Estimates, from a fitted model

# ML-estimated fundamental band gap [eV]
Ba3GeO5: 4.39
Ga2Ge0.98Si0.02PbSe6: 1.97
CdSe0.98S0.02: 1.73
Pb2B0.7N0.3O3I: 2.94
In0.9Y0.1N (indium yttrium nitride) (P63mc): 1.38
LiZnSb0.05P0.95: 1.94
KBe4Zn2SbSe8: 2.16
KScSe2: 2.43
Ba4Ce6Ti2Ni3O20: 2.30
Ba4Tb2Sb2N2O9: 2.43
NiC2Se0.1S1.9N2: 2.42
Cs2HgCl6 (cesium mercury chloride): 3.23
Ca3In2BiAs5 (calcium indium bismuth arsenide): 0.69
Ba2SiSe0.54Te3.46: 1.69
Ru(TeO4)2: 1.65
V3Fe2S12B: 1.11
CdAgPSe4: 2.00
Te3P2: 1.03
Ba3BP0.99As0.01O7: 4.92
Sb2Se1.98S1.02: 1.25
Cu6S5NCl: 1.64
NaYbV2O6 (sodium ytterbium vanadium oxide): 1.29
ZnO0.5S0.5 (P63mc): 3.01
Rb3Nb2AsS11: 2.04